These calculated values have been blurred a little, so none is exact

Task: estimate the approximate HSE result for the magnesium-tungsten pair (Mg$_\text{Hf}$–W$_\text{Hf}$) in HZO [Pc, monoclinic] (ordered arrangement of the alloy atoms) (remark: the host may rearrange around Mg_Hf–W_Hf(+3); the host may rearrange around Mg_Hf(+1); a lower state of Mg_Hf(+1) may be missing).
Answer: complex binding energy (positive = bound) for Fermi level at the host's own trapped hole's level 0.15 eV

Task: estimate the approximate HSE result for the vacancy-hydrogen pair (V$_\text{S}$–H$_\text{i}$) in 2H-molybdenum disulfide [P6$_{3}$/mmc, hexagonal].
Answer: complex binding energy (positive = bound) for E$_{F}$ at the VBM 1.16 eV

Q: What does approximate HSE give for the germanium-fluorine pair (Ge$_\text{In}$–F$_\text{i}$) in bixbyite indium oxide (remark: Ge_In–F_i can rearrange into a lower defect; F_i can rearrange into a lower defect)?
A: The complex binding energy (positive = bound) for Ge$_\text{In}^{+}$ + F$_\text{i}^{-}$ ⇌ (Ge$_\text{In}$-F$_\text{i}$)$^{0}$ is 0.31 eV.

Q: What does approximate HSE give for the boron-phosphorus pair (B$_\text{Si}$–P$_\text{Si}$) in α-quartz silica (remark: the host may rearrange around B_Si–P_Si(-2))?
A: The complex binding energy (positive = bound) for B$_\text{Si}^{-}$ + P$_\text{Si}^{-}$ ⇌ (B$_\text{Si}$-P$_\text{Si}$)$^{2-}$ is -0.14 eV.

Task: estimate the approximate HSE result for the magnesium-silicon pair (Mg$_\text{Zn}$–Si$_\text{Zn}$) in zinc oxide.
Answer: complex binding energy (positive = bound) for Mg$_\text{Zn}^{0}$ + Si$_\text{Zn}^{2+}$ ⇌ (Mg$_\text{Zn}$-Si$_\text{Zn}$)$^{2+}$ -0.2 eV

Q: What does approximate HSE give for Sn on In's site next to interstitial F in InGaZnO4 [P2/m] (an ordered alloy) (remark: Sn_In–F_i(0) is lower with its parts further apart; Sn_In–F_i can rearrange into a lower defect; F_i can rearrange into a lower defect)?
A: The complex binding energy (positive = bound) for neutral pair from neutral constituents is 2.08 eV.

Q: What does approximate HSE give for Ge on Y's site next to Hf on Y's site in cubic Y2O3 [Ia-3]?
A: The complex binding energy (positive = bound) for Ge$_\text{Y}^{-}$ + Hf$_\text{Y}^{+}$ ⇌ (Ge$_\text{Y}$-Hf$_\text{Y}$)$^{0}$ is 0.26 eV.

Task: estimate the approximate HSE result for the carbon-fluorine pair (C$_\text{Ga}$–F$_\text{N}$) in gallium nitride.
Answer: complex binding energy (positive = bound) for E$_{F}$ at the VBM 0.66 eV

Task: estimate the approximate HSE result for Ga on Al's site next to N on O's site in theta-Al2O3 [C2/m].
Answer: complex binding energy (positive = bound) for E$_{F}$ at the VBM -0.51 eV

Task: estimate the approximate HSE result for the bismuth-nitrogen pair (Bi$_\text{Ge}$–N$_\text{Ge}$) in germanium.
Answer: complex binding energy (positive = bound) for Bi$_\text{Ge}^{+}$ + N$_\text{Ge}^{-}$ ⇌ (Bi$_\text{Ge}$-N$_\text{Ge}$)$^{0}$ 1.08 eV

Q: What does approximate HSE give for the beryllium-vacancy pair (Be$_\text{Ga}$–V$_\text{Ga}$) in beta-gallium oxide [C2/m, monoclinic] (remark: Be_Ga–v_Ga(-4) may not be converged; Be_Ga–v_Ga can rearrange into a lower defect; v_Ga can rearrange into a lower defect)?
A: The complex binding energy (positive = bound) for E$_{F}$ at the CBM is -1.08 eV.

Task: estimate the approximate HSE result for the selenium-nitrogen pair (Se$_\text{Si}$–N$_\text{i}$) in silicon.
Answer: complex binding energy (positive = bound) for neutral pair from neutral constituents 1.79 eV

Q: What does approximate HSE give for the lanthanum-hydrogen pair (La$_\text{Hf}$–H$_\text{i}$) in monoclinic hafnium oxide [P2$_{1}$/c, monoclinic]?
A: The complex binding energy (positive = bound) for La$_\text{Hf}^{-}$ + H$_\text{i}^{-}$ ⇌ (La$_\text{Hf}$-H$_\text{i}$)$^{2-}$ is 0.16 eV.

Q: What does approximate HSE give for Al on C's site next to Be on C's site in C [Fd-3m]?
A: The complex binding energy (positive = bound) for Al$_\text{C}^{0}$ + Be$_\text{C}^{0}$ ⇌ (Al$_\text{C}$-Be$_\text{C}$)$^{0}$ is 4.79 eV.

Task: estimate the approximate HSE result for the arsenic-carbon pair (As$_\text{Si}$–C$_\text{Si}$) in 4H-silicon carbide [P6$_{3}$mc, hexagonal].
Answer: complex binding energy (positive = bound) for As$_\text{Si}^{+}$ + C$_\text{Si}^{0}$ ⇌ (As$_\text{Si}$-C$_\text{Si}$)$^{+}$ -0.02 eV

Q: What does approximate HSE give for Ga on Sn's site next to interstitial H in alpha-SnO [P4/nmm]?
A: The complex binding energy (positive = bound) for E$_{F}$ at the VBM is 1.82 eV.